Surrogate-model predictions

P4/mmm MnAl(001) on I4/mcm Fe2B(001)
functional: surrogate r2SCAN+rVV10
work of separation: 4.59 J/m²